ZrH₂S in R3m | ML-r2SCAN meta-GGA | isochoric specific heat capacity (298 K) 0.444 J g⁻¹ K⁻¹
Rb₁₀U₂Hg₂Sb₂O₁₉ in P2/m | ML-r2SCAN meta-GGA | isochoric specific heat capacity (298 K) 0.323 J g⁻¹ K⁻¹
Hf₃AsC₂ in P6₃/mmc | ML-r2SCAN meta-GGA | isochoric specific heat capacity (298 K) 0.195 J g⁻¹ K⁻¹
TiMoRe₂ in R3m | ML-r2SCAN meta-GGA | isochoric specific heat capacity (298 K) 0.179 J g⁻¹ K⁻¹
SrGe₂O₅ in P1̄ | ML-r2SCAN meta-GGA | isochoric specific heat capacity (298 K) 0.472 J g⁻¹ K⁻¹
VGe in P2₁3 | ML-r2SCAN meta-GGA | isochoric specific heat capacity (298 K) 0.371 J g⁻¹ K⁻¹
CsAuS3 in C2/c | ML-r²SCAN+rVV10 | isochoric specific heat capacity (298 K) 0.268 J g⁻¹ K⁻¹
MnAl₃AgGeTe₅ in I4̄ | ML-r²SCAN+rVV10 | isochoric specific heat capacity (298 K) 0.269 J g⁻¹ K⁻¹
LaY₃(BO₃)₄ in R32 | ML-r2SCAN meta-GGA | isochoric specific heat capacity (298 K) 0.513 J g⁻¹ K⁻¹
La4Y4N5 in I-4 | ML-r2SCAN meta-GGA | isochoric specific heat capacity (298 K) 0.293 J g⁻¹ K⁻¹
CeMg2Si2-type BaPd₂As₂ | ML-r2SCAN meta-GGA | isochoric specific heat capacity (298 K) 0.241 J g⁻¹ K⁻¹
Ba₂ScAlSe₅ in Cmc2₁ | ML-r²SCAN+rVV10 | isochoric specific heat capacity (298 K) 0.287 J g⁻¹ K⁻¹
TaCu₂Fe in Fm3̄m | ML-r2SCAN meta-GGA | isochoric specific heat capacity (298 K) 0.260 J g⁻¹ K⁻¹
LaRu₄Si₁₂ in Im3̄ | ML-r2SCAN meta-GGA | isochoric specific heat capacity (298 K) 0.418 J g⁻¹ K⁻¹
Sr2SmSbO6 in P21/c | ML-r2SCAN meta-GGA | isochoric specific heat capacity (298 K) 0.374 J g⁻¹ K⁻¹
K₃MnI₅ in I4/mcm | ML-r²SCAN+U+rVV10 | isochoric specific heat capacity (298 K) 0.273 J g⁻¹ K⁻¹
Hf₄RhPd in Cmmm | ML-r2SCAN meta-GGA | isochoric specific heat capacity (298 K) 0.156 J g⁻¹ K⁻¹
Li₂ZnCO₄ in Pc | ML-r2SCAN meta-GGA | isochoric specific heat capacity (298 K) 0.824 J g⁻¹ K⁻¹
aluminate sodalite Sr₄Al₆O₁₂Se | ML-r2SCAN meta-GGA | isochoric specific heat capacity (298 K) 0.533 J g⁻¹ K⁻¹
Tl₂PdBr₆ in Fm3̄m | ML-r²SCAN+rVV10 | isochoric specific heat capacity (298 K) 0.220 J g⁻¹ K⁻¹
RbSrNbO₄ in P2₁2₁2₁ | ML-r2SCAN meta-GGA | isochoric specific heat capacity (298 K) 0.434 J g⁻¹ K⁻¹
Pb₃OF₅ in C2/m | ML-r²SCAN+U | isochoric specific heat capacity (298 K) 0.279 J g⁻¹ K⁻¹
TeS2 in Fdd2 | ML-r2SCAN meta-GGA | isochoric specific heat capacity (298 K) 0.364 J g⁻¹ K⁻¹
Fe₂SF₄ in R3̄m | ML-r²SCAN+U | isochoric specific heat capacity (298 K) 0.695 J g⁻¹ K⁻¹
MgHg3 in P63/mmc | ML-r2SCAN meta-GGA | isochoric specific heat capacity (298 K) 0.158 J g⁻¹ K⁻¹
Nd₃CoGaS₇ in P6₃ | ML-r2SCAN meta-GGA | isochoric specific heat capacity (298 K) 0.352 J g⁻¹ K⁻¹
Ca₂ZrO₄ in P2₁/c | ML-r2SCAN meta-GGA | isochoric specific heat capacity (298 K) 0.597 J g⁻¹ K⁻¹
In3O(PO2) in I4cm | ML-r2SCAN meta-GGA | isochoric specific heat capacity (298 K) 0.342 J g⁻¹ K⁻¹
InW₃Se₃ in P6₃/m | ML-r2SCAN meta-GGA | isochoric specific heat capacity (298 K) 0.179 J g⁻¹ K⁻¹
Mg₃MoN₄ in C2/m | ML-r2SCAN meta-GGA | isochoric specific heat capacity (298 K) 0.624 J g⁻¹ K⁻¹
Sr6Sn2Ge in P-62m | ML-r2SCAN meta-GGA | isochoric specific heat capacity (298 K) 0.263 J g⁻¹ K⁻¹
YNi₂Sn in Fm3̄m | ML-r2SCAN meta-GGA | isochoric specific heat capacity (298 K) 0.299 J g⁻¹ K⁻¹